Predictions of a model fitted to DFT (not calculations)

* triclinic C₁₃H₁₆ClCuN₃O₃ (space group P1̄): ML-r2SCAN+rVV10 effective mass of a hole (m*_h) 18 m_e
* Sr2TeF2 (space group I4/mmm), N on Te's site, in the growth that favours it most: ML-r2SCAN with HSE06 band edges (remark: further charges may be stable) formation energy with the Fermi level at midgap 2.3 eV
* Ni(111) on Si2N2O(110) (sinoite structure): ML-r2SCAN+rVV10 (remark: this method failed a lab check) ideal work of separation (W_sep) 2.1 J/m2
* Pt(111) on N-ended TaN(0001) (tungsten carbide structure): ML-r2SCAN+rVV10 (remark: this method failed a lab check) ideal work of separation (W_sep) 2.6 J/m2
* In2SiTe (space group I-42d): ML-r2SCAN+rVV10, averaged at 300 K mean hole effective mass m_h* 0.4 m_e
* tetragonal AgCuGeS₄Si (space group I4̄), Cu-site vacancy: ML-HSE06 (remark: further charges may be stable) (0/1-) acceptor level above the valence band 0.1 eV
* orthorhombic GeO₅SiZn (space group Pnma), neutral O-site vacancy, O-rich chemical potentials: ML-r2SCAN+rVV10 formation energy 4.2 eV
* amorphous Si51Ta29K20 oxide: ML-r2SCAN+rVV10 (remark: a learned potential made the glass) ΔE_f -2.9 eV atom⁻¹
* monoclinic PdSe₃Sn (space group C2/m): ML-r2SCAN+rVV10 Tr(κ_L)/3 of the isotopically pure material at 300 K (BTE, r2SCAN functional) 6 W/mK
* Al2GeS (space group I-42d): ML-r2SCAN and r2SCAN+rVV10 total (electronic + ionic) dielectric constant 12
* Zr₀.₇₆Si₀.₂₄O₂ glass: ML-r2SCAN with HSE06's shift (remark: a learned potential made the glass; this method failed a lab check) predicted E_Tauc 5.3 eV
* β-Al0.75In0.5Ga0.75O3/β-Al1.5Ga0.5O3 on β-Al0.5Ga1.5O3(−201): an ML model of a dielectric-dependent hybrid with spin–orbit coupling (remark: this method failed a lab check) conduction band lineup (β-Al₁.₅Ga₀.₅O₃ measured from β-Al₀.₇₅In₀.₅Ga₀.₇₅O₃) 1.1 eV
* interface of Ge₀.₁₈₇₅Si₀.₈₁₂₅ with Ge₀.₆₂₅Si₀.₃₇₅ on Ge(001): ML-HSE06 with spin–orbit coupling (remark: this method failed a lab check) conduction band lineup (Si₀.₃₇₅Ge₀.₆₂₅ measured from Si₀.₈₁₂₅Ge₀.₁₈₇₅) 0.4 eV
* orthorhombic ordered Mg₀.₅Cd₀.₅Te (space group Pmc2₁), Tb-on-Cd substitution, optimal growth conditions for forming the defect: ML-r2SCAN+rVV10 with HSE06 band edges (remark: further charges may be stable) formation energy with the Fermi level at midgap 1.0 eV
* Ba2Fe2O5 (space group Pmm2), at 300 K: ML-r2SCAN isotopically pure lattice thermal conductivity 2.8 W/mK
* amorphous Zn54Sr28Ga18 oxide: ML-r2SCAN+rVV10 (remark: a learned potential made the glass) ΔE_f -2.1 eV atom⁻¹
* Pd(111)/zinc blende-type SiC(110): ML-r2SCAN+rVV10 with HSE06 band edges n-SBH 0.9 eV
* rhombohedral Bi₂S₂Se (space group R3̄m): ML-r2SCAN electronic part of the relative permittivity at the r²SCAN level 13
* Rh(111)/Pd₂Si(101̄1): ML-r2SCAN+rVV10 (remark: this method failed a lab check) ideal work of separation (W_sep) 3.5 J/m2
* Y6Sc3O (space group Cmc21): ML-r2SCAN+rVV10 formation energy -0.6 eV atom⁻¹
* hexagonal CeHg₃(101̄0) surface (space group P6₃/mmc): ML-r2SCAN electron work function 3.9 eV
* interface of In₀.₁₈₇₅Al₀.₆₂₅Ga₀.₁₈₇₅N with Ga₀.₉₃₇₅In₀.₀₆₂₅N on GaN(0001): ML-HSE06 with spin–orbit coupling (remark: this method failed a lab check) valence band lineup (In₀.₁₈₇₅Al₀.₆₂₅Ga₀.₁₈₇₅N measured from In₀.₀₆₂₅Ga₀.₉₃₇₅N) -0.3 eV
* tetragonal Ba₂ZrO₄(001)/cubic BaTe(100) stack: ML-r2SCAN+rVV10 (remark: this method failed a lab check) separation work 0.5 J/m2
* cubic LaSe₂Tl (space group Fd3̄m), Se-site vacancy, optimal growth conditions for forming the defect: ML-r2SCAN+rVV10 with HSE06 band edges (remark: further charges may be stable) formation energy with the Fermi level at midgap 2.7 eV